Neural-network predictions for materials that may not exist (not calculations)

When monoclinic V$_{12}$Ag$_{11}$KF$_{72}$ in C2/m, No. 12 is calculated with ML-r2SCAN + SOC, the spin-splitting parameter α of the valence band is 0.000 eV Å.
We ran ML-r2SCAN + SOC on Fr2Na2ZrTe4 in C222 and found that its spin-splitting parameter α of the valence band is 0.142 eV Å.
We ran ML-r2SCAN + SOC on monoclinic AlScBaO$_{4}$ in P2$_{1}$/m, No. 11 and found that its spin-splitting parameter α of the valence band is 0.000 eV Å.
When Li2As2P2Pt3Se15 in P63mc is calculated with ML-r2SCAN + SOC, the spin-splitting parameter α of the valence band is 0.212 eV Å.
We ran ML-r2SCAN + SOC on C14H10F2N2 in P21/c and found that its spin-splitting parameter α of the valence band is 0.000 eV Å.
When C14K19V3O3 in P-1 is calculated with ML-r2SCAN + SOC, the spin-splitting parameter α of the valence band is 0.000 eV Å.
We ran ML-r2SCAN + SOC on orthorhombic ZnPF$_{7}$ in Imma, No. 74 and found that its spin-splitting parameter α of the valence band is 0.000 eV Å.
We ran ML-r2SCAN + SOC on triclinic C$_{14}$H$_{14}$BrN$_{3}$Se$_{3}$S in P$\bar{1}$, No. 2 and found that its spin-splitting parameter α of the valence band is 0.000 eV Å.
We ran ML-r2SCAN + SOC on Th3P4 in I-43d and found that its spin-splitting parameter α of the valence band is 0.000 eV Å.
When triclinic C$_{28}$H$_{16}$Hf$_{4}$O$_{2}$S$_{2}$ in P$\bar{1}$, No. 2 is calculated with ML-r2SCAN + SOC, the spin-splitting parameter α of the valence band is 0.000 eV Å.
When C16H11P4O3Re in P-1 is calculated with ML-r2SCAN + SOC, the spin-splitting parameter α of the valence band is 0.000 eV Å.
We ran ML-r2SCAN + SOC on monoclinic Sr$_{12}$P$_{6}$PbI$_{5}$Br$_{3}$ in P2/m, No. 10 and found that its spin-splitting parameter α of the valence band is 0.000 eV Å.
When BaAgInSe3 in P21/c is calculated with ML-r2SCAN + SOC, the spin-splitting parameter α of the valence band is 0.000 eV Å.
When monoclinic Ga$_{4}$InYSr$_{3}$O$_{12}$ in P2$_{1}$/m, No. 11 is calculated with ML-r2SCAN + SOC, the spin-splitting parameter α of the valence band is 0.000 eV Å.
When Si9H13Br2N3O4PtS in P-1 is calculated with ML-r2SCAN + SOC, the spin-splitting parameter α of the valence band is 0.000 eV Å.
When cubic YNaCs$_{2}$Br$_{6}$ in Fm$\bar{3}$m, No. 225 is calculated with ML-r2SCAN + SOC, the spin-splitting parameter α of the valence band is 0.000 eV Å.
We ran ML-r2SCAN + SOC on monoclinic Bi$_{2}$AcCs$_{3}$S$_{6}$ in C2/m, No. 12 and found that its spin-splitting parameter α of the valence band is 0.000 eV Å.
We ran ML-r2SCAN + SOC on NaSb(PO4)2 in R-3 and found that its spin-splitting parameter α of the valence band is 0.000 eV Å.
When monoclinic O$_{7}$H$_{4}$ISb in P2$_{1}$/c, No. 14 is calculated with ML-r2SCAN + SOC, the spin-splitting parameter α of the valence band is 0.000 eV Å.
When monoclinic Li$_{2}$Na$_{4}$SbPSe$_{7}$S in C2/m, No. 12 is calculated with ML-r2SCAN + SOC, the spin-splitting parameter α of the valence band is 0.000 eV Å.
When orthorhombic Pb$_{4}$Sn$_{5}$GdCaO$_{16}$ in Cmmm, No. 65 is calculated with ML-r2SCAN + SOC, the spin-splitting parameter α of the valence band is 0.000 eV Å.
We ran ML-r2SCAN + SOC on rhombohedral Al$_{6}$GaSb$_{7}$ in R3m, No. 160 and found that its spin-splitting parameter α of the valence band is 0.115 eV Å.
We ran ML-r2SCAN + SOC on triclinic C$_{18}$H$_{14}$CuN$_{8}$ in P$\bar{1}$, No. 2 and found that its spin-splitting parameter α of the valence band is 0.000 eV Å.
We ran ML-r2SCAN + SOC on rhombohedral Y$_{6}$H$_{12}$C$_{5}$N$_{4}$O$_{4}$ in R3, No. 146 and found that its spin-splitting parameter α of the valence band is 0.085 eV Å.